Machine-learning estimates, not calculations

formula & space group & system & functional & migration barrier [eV] \\
\hline
zinc-blende gallium(III) arsenide & No. 216 & $\mathrm{W_{i}}$ diffusion, q = +1 & ML-predicted r2SCAN & 1.14 \\
SiC & F-43m & Bi migration by the vacancy mechanism, 3C, on Si's site, paired with a vacancy of Si, charge -2 & ML-estimated r2SCAN & 3.65 \\